| crystal | symmetry | system | method | result |
|---|---|---|---|---|
| YbNi2 | Immm | (103) surface | ML-r²SCAN+rVV10 | surface energy 1.7 J/m2 |
| a-Te53Sb24S21As2 | - | - | an ML model of a learned potential | density 5.4 g/cm³ |